Surrogate-model predictions

Al2O3 [R-3c], Fe migration by the interstitial mechanism, corundum, charge 0
functional: estimated HSE
migration barrier: 1.92 eV

CdTe [F-43m], S migration by the vacancy mechanism, zinc-blende, on Te's site, paired with a vacancy of Te, charge +2
functional: surrogate r²SCAN
migration barrier: 1.16 eV